Calculated results with some random noise added

approximate HSE06 predicts that the Cl_O-H_i pair in cuprite Cu2O has a -1/-2 level below the conduction band minimum of 0.56 eV.